Estimated by a model fitted to DFT

Formula & Theory & Remark & Work of separation W$_{sep}$ [J/m^2] \\
\hline
magnesium(10$\bar{1}$0) covered by LaMg$_{3}$(111) & ML-predicted r2SCAN+rVV10 & - & 1.67 \\
boron phosphide (110) covered by Pt$_{3}$Ge(112) & ML-predicted r2SCAN+rVV10 & this method failed a lab check: work of separation & 2.8 \\
cadmium(10$\bar{1}$0) covered by Ta$_{3}$B$_{2}$(111) & ML-predicted r2SCAN+rVV10 & - & 2.64 \\
sodium bromide (110) covered by neodymium oxychloride (001) & ML-predicted r2SCAN+rVV10 & - & 0.34 \\
YZn(111) covered by platinum(111) & ML-predicted r2SCAN+rVV10 & - & 4.33 \\
hafnium silicate (110) covered by chromium nitride (100) & ML-predicted r2SCAN+rVV10 & - & 1.4 \\
cubic lead titanate (100) covered by tellurium trioxide (01$\bar{1}$2) & ML-predicted r2SCAN+rVV10 & - & 1.18 \\
lithium(100) covered by trichromium silicide (100) & ML-predicted r2SCAN+rVV10 & - & 2.13 \\